Surrogate-model predictions

{"compound": "Pt(111) on YAlO3(100) (orthorhombic perovskite structure)", "method": "estimated r²SCAN+rVV10", "remark": "this method failed a lab check: a work of adhesion's change between two substrates", "work of separation [J m-2]": 1.41}
{"compound": "I41md TaP(101) on Im-3m Na(110)", "method": "estimated r²SCAN+rVV10", "work of separation [J m-2]": 1.77}
{"compound": "I4/mcm W5Si3(101) on I4/mmm TiGa3(101)", "method": "estimated r²SCAN+rVV10", "work of separation [J m-2]": 4.16}
{"compound": "tetragonal TiAl(101)/tetragonal Mo5Ge3(110) interface", "method": "estimated r²SCAN+rVV10", "work of separation [J m-2]": 3.75}
{"compound": "orthorhombic RuB2(110)/orthorhombic RuAs2(001) interface", "method": "estimated r²SCAN+rVV10", "remark": "this method failed a lab check: work of separation", "work of separation [J m-2]": 2.97}
{"compound": "R-3m Bi4Se3(0001) on P6/mmm BaAg5(10-10)", "method": "estimated r²SCAN+rVV10", "work of separation [J m-2]": 1.35}
{"compound": "orthorhombic NiSi(011)/face-centered cubic Pd(111) interface", "method": "estimated r²SCAN+rVV10", "work of separation [J m-2]": 4.16}
{"compound": "TiO2(001) (brookite type) covered by Cr(110)", "method": "estimated r²SCAN+rVV10", "remark": "this method failed a lab check: a work of adhesion's change between two substrates", "work of separation [J m-2]": 2.22}
{"compound": "cubic LaZn(100)/hexagonal BaAg5(11-21) interface", "method": "estimated r²SCAN+rVV10", "work of separation [J m-2]": 1.94}
{"compound": "hexagonal Tm(10-11)/tetragonal MgSiAs2(110) interface", "method": "estimated r²SCAN+rVV10", "remark": "this method failed a lab check: work of separation", "work of separation [J m-2]": 2.5}
{"compound": "tetragonal MoSi2(001)/cubic LaNi2(111) interface", "method": "estimated r²SCAN+rVV10", "work of separation [J m-2]": 2.96}
{"compound": "face-centered cubic Au(110)/rhombohedral LaCuO2(11-20) interface", "method": "estimated r²SCAN+rVV10", "remark": "this method failed a lab check: work of separation", "work of separation [J m-2]": 1.01}
{"compound": "tetragonal CuAu(101)/wurtzite-stannite Cu2ZnSiS4(010) interface", "method": "estimated r²SCAN+rVV10", "remark": "this method failed a lab check: work of separation", "work of separation [J m-2]": 0.91}
{"compound": "orthorhombic FeAl6(001)/cubic SrSe(100) interface", "method": "estimated r²SCAN+rVV10", "remark": "this method failed a lab check: work of separation", "work of separation [J m-2]": 0.73}
{"compound": "orthorhombic YCuS2(001)/trigonal SnSe2(0001) interface", "method": "estimated r²SCAN+rVV10", "work of separation [J m-2]": 0.32}
{"compound": "orthorhombic CaZrO3(001)/cubic PtP2(110) interface", "method": "estimated r²SCAN+rVV10", "work of separation [J m-2]": 1.4}
{"compound": "Cmcm Pd3S(111) on P42/mnm TaO2(110)", "method": "estimated r²SCAN+rVV10", "work of separation [J m-2]": 1.88}
{"compound": "hexagonal PdTe(0001)/cubic Laves phase YNi2(110) interface", "method": "estimated r²SCAN+rVV10", "work of separation [J m-2]": 3.51}
{"compound": "NiAs-type RhTe(10-10)/hexagonal TiSe(10-10) interface", "method": "estimated r²SCAN+rVV10", "work of separation [J m-2]": 0.46}
{"compound": "cubic TiRu(111)/B2 LiTl(111) interface", "method": "estimated r²SCAN+rVV10", "work of separation [J m-2]": 2.73}
{"compound": "Fd-3m LuRh2(111) on Fm-3m Pt(100)", "method": "estimated r²SCAN+rVV10", "work of separation [J m-2]": 4.9}
{"compound": "Fm-3m Rh(111) on Pm-3m CsBr(110)", "method": "estimated r²SCAN+rVV10", "remark": "this method failed a lab check: work of separation", "work of separation [J m-2]": 0.67}
{"compound": "cubic LaCd(111)/rhombohedral Bi2GeTe4(0001) interface", "method": "estimated r²SCAN+rVV10", "remark": "this method failed a lab check: work of separation", "work of separation [J m-2]": 2.13}
{"compound": "rhombohedral Ba2PCl(10-14)/β-Mg2Si(110) interface", "method": "estimated r²SCAN+rVV10", "work of separation [J m-2]": 0.89}
{"compound": "trigonal BeF2(01-11)/tetragonal CuInSe2(110) interface", "method": "estimated r²SCAN+rVV10", "work of separation [J m-2]": 0.5}
{"compound": "monoclinic CoGe(110)/hexagonal Ho(10-10) interface", "method": "estimated r²SCAN+rVV10", "work of separation [J m-2]": 3.59}
{"compound": "cubic SrMg(100)/6H SiC(10-10) interface", "method": "estimated r²SCAN+rVV10", "remark": "this method failed a lab check: work of separation", "work of separation [J m-2]": 3.08}
{"compound": "orthorhombic Ca3VN3(001)/rhombohedral NaNO3(0001) interface", "method": "estimated r²SCAN+rVV10", "work of separation [J m-2]": 1.36}
{"compound": "cubic perovskite KMgH3(110)/cubic K2O(111) interface", "method": "estimated r²SCAN+rVV10", "work of separation [J m-2]": 0.27}
{"compound": "orthorhombic SrSnO3(001)/monoclinic Pb2O3(100) interface", "method": "estimated r²SCAN+rVV10", "work of separation [J m-2]": 0.98}
{"compound": "tetragonal CuAu(101)/orthorhombic MgGeN2(010) interface", "method": "estimated r²SCAN+rVV10", "remark": "this method failed a lab check: work of separation", "work of separation [J m-2]": 1.47}
{"compound": "orthorhombic ZrPtGe(001)/cubic AlP(111)B interface", "method": "estimated r²SCAN+rVV10", "remark": "this method failed a lab check: work of separation", "work of separation [J m-2]": 2.48}